Surrogate-model predictions

estimated HSE gives Ca on Hf's site next to La on Hf's site in HfO2 [Pca21] (remark: shallow levels aren't counted) a (0/−) CTL below the CBM of 5.16 eV.
ML-r²SCAN gives Sn(i) diffusion in Sc2O3 [Ia-3] (bixbyite, net charge +4) a migration barrier of 2.19 eV.
ML-estimated r²SCAN predicts that Mo migration by the interstitial mechanism in WSe2 [P63/mmc] (bulk 2H, charge +2) has a migration barrier of 1.35 eV.
estimated HSE gives the Si-Nb pair (Si(B)–Nb(B)) in cubic BN (remark: shallow levels aren't counted) a (2+/+) CTL above the VBM of 2.89 eV.
estimated HSE predicts that Lu on Ti's site next to Sc on Ti's site in rutile TiO2 [P42/mnm] has a binding energy of the complex (Lu(Ti)^• + Sc(Ti)^× → (Lu(Ti)–Sc(Ti))^•, > 0 is attractive) of 0.49 eV.
ML-estimated HSE predicts that the Zn-As pair (Zn(La)–As(O)) in A-type La2O3 (remark: shallow levels aren't counted) has a (2+/0) CTL above the VBM of 2.48 eV.
ML-predicted HSE gives Ru migration by the interstitial mechanism in GaN [P63mc] (wurtzite, charge +1) a migration barrier of 1.44 eV.
estimated HSE predicts that Ag on Al's site next to a vacancy of La in rhombohedral LaAlO3 [R-3c] (remark: shallow levels aren't counted) has a (2+/+) CTL above the VBM of 0.07 eV.
ML-HSE predicts that the Si-C pair (Si(i)–C(Si)) in α-quartz SiO2 (remark: shallow levels aren't counted) has an acceptor ionization energy (0/−) of 6.62 eV.
estimated HSE gives Bi(i) diffusion in C [Fd-3m] (diamond-cubic, singly positive) a migration barrier of 4.75 eV.
estimated HSE predicts that the Te-Sc pair (Te(Si)–Sc(C)) in 4H-SiC has a binding energy of the complex (Sc(C)^× + Te(Si)^•• → (Sc(C)–Te(Si))^••, > 0 is attractive) of 1.1 eV.
estimated HSE gives La on Zn's site next to Ta on Zn's site in wurtzite ZnO [P63mc] a binding energy of the complex (La(Zn)^• + Ta(Zn)^••• → (La(Zn)–Ta(Zn))^••••, > 0 is attractive) of -1.16 eV.